Surrogate-model predictions

crystal  space group  system  theory  result
BAs  F4̄3m  diffusion of the Na_B-V_B complex, zinc-blende, -3 charge state  ML-estimated HSE06  migration barrier 3.84 eV
2H-MoS2  P63/mmc  B on Mo's site next to Nb on Mo's site  estimated HSE06  binding energy of the complex (isolated defects minus complex) for B_Mo′′ + Nb_Mo′ -> (B_Mo-Nb_Mo)′′′ -0.75 eV
2H-WS₂  P6₃/mmc  Cu_W–K_W  estimated HSE06  binding energy of the complex (isolated defects minus complex) for Cu_W′ + K_W′ -> (Cu_W-K_W)′′ 1.31 eV
Ge  -  pair made of Sn on a lattice site and vanadium on a lattice site  ML-estimated HSE06  binding energy of the complex (isolated defects minus complex) for neutral pair from neutral constituents 0.17 eV